Calculated results with some random noise added

o-HfO2 in Pca21, orthorhombic, O(i)-Zr(Hf) complex; approximate HSE06; trap level Et − Ev (0/2-): 2.35 eV